Rough figures, taken from calculations and perturbed at random

At the approximate HSE06 hybrid DFT level, the Sn–Mg complex (SnIn–MgIn) in bixbyite In2O3 shows a pairing energy (energy released on pairing) for (Mg_In–Sn_In)[0] formed from Mg_In[1-] + Sn_In[1+] of 0.58 eV. According to approximate HSE06 hybrid DFT, Ga on Al's site next to Ti on Al's site in α-Al2O3 in R-3c has a pairing energy (energy released on pairing) for (Ga_Al–Ti_Al)[0] formed from Ga_Al[0] + Ti_Al[0] of 0.33 eV. At the approximate HSE06 hybrid DFT level, the Zr–Y complex (ZrHf–YHf) in monoclinic HfO2 in P21/c (remark: the host may rearrange around Y_Hf(+1)) shows a pairing energy (energy released on pairing) for Fermi level at the host's own trapped hole's level of 0.4 eV. At the approximate HSE06 hybrid DFT level, the H–C complex (H_i–C_N) in w-AlN (remark: C_N–H_i(+4) may not be converged; C_N(+5) may not be converged) shows a pairing energy (energy released on pairing) for Fermi energy at the valence band edge of -0.2 eV. At the approximate HSE06 hybrid DFT level, F on O's site next to Mg on Ti's site in tetragonal SrTiO3 in I4/mcm (remark: sensitive to the host's soft mode; the perfect host can distort, which the reference lacks) shows a pairing energy (energy released on pairing) for (F_O–Mg_Ti)[1-] formed from F_O[1+] + Mg_Ti[2-] of 0.39 eV. According to approximate HSE06 hybrid DFT, the vacancy–Al complex (VGa–AlGa) in monoclinic Ga2O3 (remark: Al_Ga–v_Ga(+1) can rearrange into a lower defect; Al_Ga–v_Ga can rearrange into a lower defect; v_Ga(+1) can rearrange into a lower defect; the host may rearrange around v_Ga(+1); v_Ga can rearrange into a lower defect) has a pairing energy (energy released on pairing) for (Al_Ga–V_Ga)[1+] formed from Al_Ga[0] + V_Ga[1+] of -0.61 eV. According to approximate HSE06 hybrid DFT, the Si–Mn complex (SiGa–MnGa) in wurtzite GaN has a pairing energy (energy released on pairing) for Fermi energy at the conduction band edge of 0.62 eV. According to approximate HSE06 hybrid DFT, B on Si's site next to Hf on Si's site in α-quartz SiO2 in P3221 has a pairing energy (energy released on pairing) for neutral pair from neutral constituents of 0.59 eV. At the approximate HSE06 hybrid DFT level, the Ta–Cl complex (TaZr–ClO) in baddeleyite (ZrO2) shows a pairing energy (energy released on pairing) for (Cl_O–Ta_Zr)[2+] formed from Cl_O[1+] + Ta_Zr[1+] of 0.12 eV.